ML-r2SCAN with hybrid band edges predicts that the a-Sr₀.₆Zr₀.₄O₁.₄/4H-SiC interface (remark: a learned potential made the glass; this method failed a lab check) has a conduction-band offset ΔE_c (barrier for electrons) of -0.05 eV. ML-r2SCAN with hybrid band edges predicts that the a-HfO₁.₇₁N₀.₁₉/ML MoTe₂ interface (remark: a learned potential made the glass; this method failed a lab check) has a conduction-band offset ΔE_c (barrier for electrons) of 1.69 eV. ML-r2SCAN with hybrid band edges predicts that amorphous Nb0.8Cd0.2O1.6N0.4 on GaN (remark: a learned potential made the glass; this method failed a lab check) has a conduction-band offset ΔE_c (barrier for electrons) of 0.41 eV. ML-r2SCAN with hybrid band edges gives the a-La₀.₇B₀.₃O₁.₀₉N₀.₂₇/4H-SiC interface (remark: a learned potential made the glass; this method failed a lab check) a conduction-band offset ΔE_c (barrier for electrons) of 0.39 eV. ML-r2SCAN with hybrid band edges gives the a-Al₂O₃/InGaAs₂ interface (remark: a learned potential made the glass; this method failed a lab check) a conduction-band offset ΔE_c (barrier for electrons) of 3.05 eV. ML-r2SCAN with hybrid band edges gives amorphous Sm2Zr2O7 on monolayer MoS2 (remark: a learned potential made the glass; this method failed a lab check; 4f levels left out) a conduction-band offset ΔE_c (barrier for electrons) of 2.98 eV. ML-r2SCAN with hybrid band edges gives the a-Ge₀.₆Zr₀.₄O₂/4H-SiC interface (remark: a learned potential made the glass; this method failed a lab check) a conduction-band offset ΔE_c (barrier for electrons) of 0.50 eV. ML-r2SCAN with hybrid band edges gives amorphous Ti0.9Y0.1O1.95 on monolayer WSe2 (remark: a learned potential made the glass; this method failed a lab check) a conduction-band offset ΔE_c (barrier for electrons) of -0.20 eV. ML-r2SCAN with hybrid band edges gives the a-Mg₀.₅P₀.₅O₁.₅N₀.₁₇/ML WS₂ interface (remark: a learned potential made the glass; this method failed a lab check) a conduction-band offset ΔE_c (barrier for electrons) of 2.98 eV. ML-r2SCAN with hybrid band edges predicts that the a-La₀.₆Lu₀.₄O₁.₅/GaN interface (remark: a learned potential made the glass; this method failed a lab check) has a conduction-band offset ΔE_c (barrier for electrons) of 1.61 eV. ML-r2SCAN with hybrid band edges predicts that the a-Er₀.₇Y₀.₃O₁.₅/GaN interface (remark: a learned potential made the glass; this method failed a lab check; 4f levels left out) has a conduction-band offset ΔE_c (barrier for electrons) of 1.30 eV. ML-r2SCAN with hybrid band edges gives the a-Si₀.₈Nb₀.₂O₂.₁/4H-SiC interface (remark: a learned potential made the glass; this method failed a lab check) a conduction-band offset ΔE_c (barrier for electrons) of 1.39 eV.